Throughout this document, values are a machine-learned model's estimates of what the named functional would produce, not calculations or measurements. Some random noise has been added.

The value we adopt for the ML-r2SCAN relaxed separation work of Pt(111) in contact with orthorhombic perovskite-type LaInO3(001) across an interface containing Cr at a dose of 1.1e15 cm^-2 (remark: not checked against measurements) is 2.40 J/m2.
ML-HSE06 binding energy for Nb at an interstitial site adjacent to a substitutional Cl atom in silicon (remark: all defects neutral): 1.9 eV.
The ML-HSE06 interstitial-to-cluster binding energy for an interstitial B atom trapped by a vacant site bordered by two N in substitutional positions in Si (Fd-3m) (remark: all defects neutral) is 3.3 eV.
Our ML-HSE06 estimate of the neutral binding energy (referenced to the two isolated neutral defects, positive if pairing is favoured) for an extra Hf atom between lattice sites with Hf at an interstitial site as its nearest neighbour in θ-Al2O3 is 0.33 eV.
This section concerns Ag on the Hf sublattice paired with the Mn_i defect at nearest-neighbour distance in hafnon, HfSiO4, whose binding energy (neutral pair relative to its separate neutral parts, positive if bound) in ML-HSE06 is about 6.72 eV.
Turning to the Na interstitial and a substitutional Re atom on neighbouring sites in germanium, the ML-HSE06 binding energy (cost of moving the two defects far apart, all species neutral) amounts to about 0.9 eV.
ML-HSE06 | the Sc_Ge substitutional defect adjacent to Zn on the Ge sublattice in SiGe (F-43m) | pair stabilization energy (energy saved by combining two neutral defects into a neutral complex) | about 0.79 eV
We consider Al(111) on β-silicon nitride-type Si3N4(10-10) with N at 2/3 monolayer coverage where the two meet (remark: not checked against measurements), for which the ML-r2SCAN relaxed film-substrate work of separation is 2.29 J/m².
